Output of a DFT surrogate for known or invented materials (not simulated directly)

compound & space group & functional & vibrational contribution to the free energy at 298 K [meV per atom] \\
\hline
InWO4Cl & P-1, #2 & ML-r2SCAN & 23 \\
BeGa2As2 & P21/c & ML-r2SCAN+rVV10 & -5 \\